Machine-learning estimates, not calculations

{"formula": "Fd-3m TiW(110) [bcc (110)] on R-3m PtCoO2(0001)", "xc": "estimated r²SCAN+rVV10", "interfacial work of separation [J/m2]": 7.35}
{"formula": "cubic Ca (100)/rhombohedral CdCN2 (01-12) junction", "xc": "estimated r²SCAN+rVV10", "remark": "this method failed a lab check: work of separation", "interfacial work of separation [J/m2]": 1.46}
{"formula": "hexagonal YCo5 (0001)/orthorhombic CsO (010) junction", "xc": "estimated r²SCAN+rVV10", "remark": "this method failed a lab check: work of separation", "interfacial work of separation [J/m2]": 1.78}
{"formula": "Pm-3m LuMg(100) on Pm-3n Nb3Au(111)", "xc": "estimated r²SCAN+rVV10", "interfacial work of separation [J/m2]": 3.3}
{"formula": "P6/mmm AlB2(0001) on F-43m BeTe(111)B", "xc": "estimated r²SCAN+rVV10", "remark": "this method failed a lab check: work of separation", "interfacial work of separation [J/m2]": 0.83}
{"formula": "Ibam SiS2(100) on R-3m Sr3V2O8(0001)", "xc": "estimated r²SCAN+rVV10", "interfacial work of separation [J/m2]": 0.2}
{"formula": "hexagonal TaB2 (0001)/hexagonal MoTe2 (0001) junction", "xc": "estimated r²SCAN+rVV10", "remark": "this method failed a lab check: work of separation", "interfacial work of separation [J/m2]": 1.69}
{"formula": "Cmcm Zr3AlN(001) on Fm-3m LaH2(111)", "xc": "estimated r²SCAN+rVV10", "interfacial work of separation [J/m2]": 1.67}
{"formula": "tetragonal SnO (001)/tetragonal SrWO4 (001) junction", "xc": "estimated r²SCAN+rVV10", "interfacial work of separation [J/m2]": 0.45}
{"formula": "orthorhombic CaPtO3 (110)/cubic Gd2Ti2O7 (110) junction", "xc": "estimated r²SCAN+rVV10", "interfacial work of separation [J/m2]": 1.39}
{"formula": "cubic Au (111)/hexagonal ThIr5 (0001) junction", "xc": "estimated r²SCAN+rVV10", "interfacial work of separation [J/m2]": 3.25}
{"formula": "cubic LaPb3 (110)/tetragonal BaNb7O9 (001) junction", "xc": "estimated r²SCAN+rVV10", "interfacial work of separation [J/m2]": 1.36}
{"formula": "cubic NaCl (110)/orthorhombic Sr3SiO (001) junction", "xc": "estimated r²SCAN+rVV10", "interfacial work of separation [J/m2]": 0.56}
{"formula": "cubic CoO (100)/cubic LiI (100) junction", "xc": "estimated r²SCAN+rVV10", "interfacial work of separation [J/m2]": 0.39}
{"formula": "P63/mmc Tm(10-10) on Pm-3m YMg(110)", "xc": "estimated r²SCAN+rVV10", "interfacial work of separation [J/m2]": 1.96}
{"formula": "P63/mmc Tl(10-10) on I-42d SiO2(110)", "xc": "estimated r²SCAN+rVV10", "remark": "this method failed a lab check: work of separation", "interfacial work of separation [J/m2]": 1.08}
{"formula": "orthorhombic Pd3B (010)/cubic Ag (111) junction", "xc": "estimated r²SCAN+rVV10", "interfacial work of separation [J/m2]": 2.38}
{"formula": "trigonal SiO2 (10-10)/orthorhombic PbO (100) junction", "xc": "estimated r²SCAN+rVV10", "interfacial work of separation [J/m2]": 1.38}
{"formula": "Pm-3m NbO(110) on Fm-3m RbI(110)", "xc": "estimated r²SCAN+rVV10", "remark": "this method failed a lab check: work of separation", "interfacial work of separation [J/m2]": 0.54}
{"formula": "cubic Rb2S (111)/tetragonal Sr2ZnN2 (001) junction", "xc": "estimated r²SCAN+rVV10", "interfacial work of separation [J/m2]": 0.25}
{"formula": "In (101) on YSi (111)", "xc": "estimated r²SCAN+rVV10", "remark": "this method has passed no lab check, and failed one on pairs that react", "interfacial work of separation [J/m2]": 1.35}
{"formula": "cubic ZrMo2 (111)/rhombohedral Al2O3 (01-12) junction", "xc": "estimated r²SCAN+rVV10", "remark": "this method failed a lab check: work of separation", "interfacial work of separation [J/m2]": 2.2}
{"formula": "P4/mmm MnPd(001) on Pnma LaAsTe(001)", "xc": "estimated r²SCAN+rVV10", "remark": "this method failed a lab check: work of separation", "interfacial work of separation [J/m2]": 1.8}
{"formula": "tetragonal Mo2N (100)/SiC (110) [F-43m] junction", "xc": "estimated r²SCAN+rVV10", "remark": "this method failed a lab check: work of separation", "interfacial work of separation [J/m2]": 3.03}